This document contains no calculations or measurements, only machine-learned estimates of what each named method would give. Some random noise has been added.

Based on ML-HSE06, the capture energy (drop in energy on adding one neutral interstitial to the neutral cluster) for interstitial Pt trapped by the As4V complex in germanium is estimated at 2.1 eV.
The ML-HSE06 value of the complex binding energy (positive means attraction) for neutral defects for the Cu–N complex (Cu_i–N_Sb) in gallium antimonide is 1.0 eV.
This section concerns an extra O atom between lattice sites at the ScNi2/Ge(110) interface (remark: an idealized interface), whose segregation energy (negative when the best interface site is more stable than a site inside the semiconductor) in ML-r2SCAN is -1.8 eV.
Next is an Al-on-In substitution next to a Ta-on-Zn substitution (Al_In–Ta_Zn) in IGZO (InGaZnO4) (#10, chemically ordered alloy), where ML-HSE06 puts the pair binding energy (energy cost of separating the pair) for neutral pair from neutral constituents at 0.3 eV.
In the ML-r2SCAN description of a film of Pb(001) on β-YF3-type YF3(001) with a sheet density of 5.4e14 Ti atoms per cm² at the interface (remark: not checked against measurements), the relaxed separation work (lower of the values for leaving the impurity on the film or on the substrate) is 0.72 J m-2.
Checked the ML-HSE06 complex binding energy (neutral pair from neutral constituents, positive if bound) for the vacancy–Au complex (V$_{\mathrm{W}}$–Au$_{\mathrm{W}}$) in 2H-WS$_{2}$ and got 0.2 eV.
